Every entry in this file is a machine-learned estimate of what the listed functional would return, not a calculated or measured result. Some random noise has been added.

For a single Se atom replacing Ge and an interstitial Cr atom side by side in Ge, the neutral binding energy (referenced to the two isolated neutral defects, positive if pairing is favoured) at the estimated HSE06 level of theory is about 1.5 eV.
According to estimated HSE06, the binding energy (energy released when two neutral defects form a neutral pair) for an interstitial Ta atom immediately neighbouring the Pt-on-Si substitution in Si (Fd-3m) equals 1.8 eV.
The estimated r2SCAN prediction for the interfacial segregation energy (energy at the preferred interface site, taking the semiconductor interior as zero) of an interstitial H atom at the interface that Si(001) forms with Tl (hcp) (remark: an idealized interface) is about -1.2 eV.
Note on TaSi2(10-11) (C40 structure) covered first with Mn at a coverage of 0.43 ML and then with Tl(0001) (remark: this method has passed no lab check, and failed one on pairs that react): relaxed separation energy per unit area with estimated r2SCAN+rVV10 is 1.6 J/m².
According to estimated HSE06, the complex binding energy (sum of the two neutral formation energies minus that of the neutral pair) for the C_i defect as a nearest neighbour of Au occupying one Ge site in Ge equals 1.2 eV.
Estimated r2SCAN puts the segregation energy (dopant energy at the best interface site minus that inside the semiconductor) for NiSi on Ge(110) with the H interstitial at the interface (remark: an idealized interface) at -1.64 eV.
Note on In occupying one Si site at the interface that Si(111) forms with NiGe (MnP type) (remark: an idealized interface): best-site segregation energy with estimated r2SCAN is -0.7 eV.
If you need the segregation energy (dopant energy at the best interface site minus that inside the semiconductor) for the LaGe (relaxed from COD 7222537)/Si(110) interface with Bi substituting for Si (remark: an idealized interface), estimated r2SCAN gives -1.83 eV.
Evaluating the neutral-state binding energy for the nearest-neighbour configuration of one Be atom in place of a host Ge atom and an extra Mn atom between lattice sites in SiGe (F-43m) with estimated HSE06 gives 2.4 eV.
Within the estimated HSE06 approximation, the neutral binding energy (referenced to the two isolated neutral defects, positive if pairing is favoured) for a defect pair in 3C-SiC with Cu at an interstitial site next to interstitial Ti takes the value 1.2 eV.
The relaxed film-substrate work of separation obtained with estimated r2SCAN+rVV10 for the Rh(001)/HfO2(-111) (baddeleyite structure) interface with H at a coverage of 0.33 ML (remark: this method failed a lab check: a work of adhesion's change between two substrates) is about 1.47 J/m2.
With the estimated r2SCAN+rVV10 functional, the relaxed work of separation (impurity left on the energetically preferred surface) for the Ba(110)/Zr-ended ZrB2(0001) (aluminium diboride structure) stack with O at 8.7 atoms per nm² between the layers (remark: this method has passed no lab check, and failed one on pairs that react) works out to about 1.70 J/m2.
When a single Mg atom replacing Ge where Ni3Si (Cu3Au type) meets Ge(111) (remark: an idealized interface) is treated with estimated r2SCAN, the interface segregation energy (lowest-energy interface site minus semiconductor bulk site) is about -1.5 eV.
